These calculated values have been blurred a little, so none is exact

At the approximate HSE06 level, a F_O-C_Al pair in corundum (alumina) (remark: C_Al–F_O can rearrange into a lower defect) shows a charge-state transition level (+2/+1) under the CBM of 3.73 eV.